{"formula": "amorphous B76Si14Sr10 oxide", "xc": "ML-r²SCAN+rVV10", "remark": "a learned potential made the glass", "mass per unit volume [g/cm³]": 2.36}
{"formula": "film of Mn2Au(001) on zirconium diselenide (0001)", "xc": "ML-r²SCAN+rVV10", "remark": "this method failed a lab check", "W_sep [J m-2]": 1.25}